Estimates, from a fitted model

# ML-estimated band gap [electron volts]; ML-estimated volume per atom [Å³]; ML-estimated bulk modulus [GPa]; ML-estimated formation enthalpy per atom [eV/atom]; ML-estimated static permittivity
Cu3TaS3.4Se0.6: 2.66 20.4 46.5 -0.70 6.5
SmBa2Te5Bi [Cmc21]: 1.03 36.6 33.2 -1.38 26.7
RbBaS3P: 3.50 29.1 23.3 -1.45 8.8
BeI0.8Br1.2: 5.63 30.1 13.4 -1.00 4.52
Ca2O9Rb2Si3: 6.80 15.08 60 -3.12 7.4
CuAl0.3In0.7Te2: 1.26 28.8 45.9 -0.37 11.4
GaScHg2S5: 2.20 22.5 52 -0.94 17.5
MgZn4Se5: 2.91 23.4 61 -0.99 8.7
Li3GaP2: 2.23 16.35 48.7 -0.74 12.4
K3Sb3Nd2O12: 3.67 14.73 103 -2.40 14.3
W3FeZnO8: 1.24 11.09 179 -1.93 14.7
BaZn0.4Mn1.6Sb2: 0.33 28.1 40.4 -0.64 21.8
HgYb2S4: 2.12 24.1 72 -1.57 14.2
NiBiClO2: 2.41 16.07 61 -1.25 16.7
PbSe0.03S0.97: 0.43 26.2 53 -0.50 222
ZnTl2Sb2Se5: 1.25 28.0 25.7 -0.40 36.8
TaSc2KO6: 4.61 12.52 142 -3.39 24.9
K2TeBr4.8F1.2: 2.24 31.2 16.5 -1.38 10.6
Al0.05Mg4.95Ge3: 0.76 21.2 55 -0.31 23.7
Y4In0.04Ga0.96SbS9: 2.12 21.9 65 -1.75 17.1
V3SiAsO11: 2.50 12.72 59 -2.33 8.4
In0.05Ga0.95Sb: 0.66 28.8 55 -0.21 16.0
NaPr0.5Nd0.5Se2: 2.63 27.1 39.1 -1.89 14.6
CuMnSF: 2.54 14.57 81 -1.42 14.2
Cs8Nb6O19: 4.61 20.9 34.5 -2.65 11.5
Cl0.2Te0.14Pb0.8Se0.86: 0.88 28.7 34.9 -0.50 62
Pr2NiTiO5.88Sb0.12: 2.18 12.13 166 -3.13 25.5
Na1.75Li0.25C2O4: 4.25 11.65 36.4 -1.73 6.1
Dy2Ba2S5: 2.81 27.5 57 -2.38 15.9
Ag10Fe4Mn2Zr2S17: 1.14 20.5 61 -0.63 14.7
Sr0.98Cu0.02Ti0.95O3: 3.17 11.84 171 -3.45 290
W2Na2Se2O11: 3.90 13.95 44.4 -1.74 13.4